interface of La0.5Bi0.5InO3 with LaIn0.5Lu0.5O3 grown on Ba0.5Sr0.5Hf0.25Sn0.75O3(001) by an ML model of a dielectric-dependent hybrid + spin-orbit coupling (remark: this method failed a lab check) -> hole barrier from the first layer into the second 0.39 eV
K0.5Na0.5TaO3/K0.5Na0.5SbO3 on Sr0.5Pb0.5Zr0.25Sn0.75O3(001) by an ML model of a dielectric-dependent hybrid + spin-orbit coupling (remark: this method failed a lab check) -> hole barrier from the first layer into the second 0.28 eV
C19I11N3 (P-1) by ML-r2SCAN+rVV10 -> mean electron mass 2.04 electron masses
P-3m1 HfSe2(0001) on F-43m AlP(110) by ML-r2SCAN+rVV10 with HSE06 band edges -> valence offset (film less substrate) 0.36 eV
CuZn (110) on top of Ta2C (0001) by ML-r2SCAN+rVV10 (remark: this method failed a lab check) -> work of separation 4.19 J/m²
Ba3CaTi2O8 (Cc) by ML-r2SCAN+U -> mean electron mass 2.16 electron masses
P6422 TaSi2(10-10) on P-3m1 BaMg2Bi2(0001), fit 2 by ML-r2SCAN+rVV10 (remark: this method failed a lab check) -> work of separation 1.68 J/m²
cubic K2Sn2Se3 (P213, no. 198), (100) facet by ML-DFT (r2SCAN) -> ionization potential 4.23 eV
Hf2RhGe2 (C2/m) by ML-DFT (r2SCAN) -> estimated band gap 0.00 eV
amorphous scandium silicon yttrium aluminum oxide (Sc0.32Si0.27Y0.27Al0.14O1.635) by ML-DFT (r2SCAN) (remark: a learned potential made the glass) -> formation energy -3.43 eV/atom
Nb2Se3/6H-SiC (0001) stack by ML-r2SCAN with HSE06 band edges (remark: this method failed a lab check) -> electron barrier 0.35 eV
BaAlGaGe2 (I4mm), (100) surface by ML-DFT (r2SCAN) -> work function 3.53 eV
hexagonal CsTi2TaPd6 (P63/mcm, no. 193), (11-23) facet by ML-DFT (r2SCAN) -> work function 3.14 eV
a-Ag-Sb-Se (33 at.% Sb and 16 at.% Se, balance Ag) by ML-r2SCAN+rVV10 (remark: a learned potential made the glass) -> density 7.71 g/cm³
tetragonal AgFe2AlTe4 (I-42m, no. 121) by ML-r2SCAN+rVV10 -> shear modulus 14.9 GPa
largely disordered La3Ru/a-ZrO2, with 4.5 interfacial O atoms per nm² by ML-DFT (r2SCAN) (remark: a learned potential made the glass; this method failed a lab check) -> effective work function 3.43 eV
amorphous As44Ni34Y22 oxynitride with 21% N by ML-r2SCAN with HSE06's shift (remark: a learned potential made the glass; this method failed a lab check) -> estimated Tauc gap 3.64 eV
monoclinic Ho3Ac(OH)12 (Cm, no. 8) by ML-DFT (r2SCAN) (remark: without LO-TO splitting) -> top optical phonon 3775 cm⁻¹
Pd6PbBi3F8 (Pbam), (102) surface by ML-r2SCAN+rVV10 -> surface energy 0.67 J/m²
triclinic Ge7H11MnN5O7 (P-1, no. 2) by ML-hybrid DFT (HSE06) -> estimated band gap 3.24 eV
NaSm(SeO4)2 (P-1) by ML-DFT (r2SCAN) -> mean electron mass 0.61 electron masses
monoclinic YGa3As4 (Cm, no. 8), As_Ga by ML-r2SCAN with HSE06 band edges (remark: further charges may be stable) -> transition level above valence band (0/-1) 1.06 eV
Al host with W solute at T = 550 K by ML-DFT (r2SCAN) -> free energy of segregation to grain boundaries -0.36 eV
amorphous aluminum indium hafnium oxide (Al0.64In0.23Hf0.13O1.565) by ML-r2SCAN+rVV10 (remark: a learned potential made the glass) -> Young's modulus 142 GPa